{"compound": "Ti2NbS6", "space_group": "C2/m", "method": "ML-r²SCAN+rVV10", "width of the photon-energy range with hyperbolic dispersion [eV]": 0.253}
{"compound": "C₂Cl₄F₂", "space_group": "C2/m, #12", "method": "ML-r2SCAN meta-GGA", "phonon free energy at 100 K [meV atom⁻¹]": 66.6}
{"compound": "MnB₆AuO₇", "space_group": "P-1, #2", "method": "ML-r²SCAN+U shifted to the HSE06 gap", "zero-frequency electronic refractive index": 1.89}
{"compound": "ScZrAu₂", "space_group": "Pm, #6", "method": "ML-r2SCAN meta-GGA", "DOS at the Fermi level [per eV per atom]": 0.668}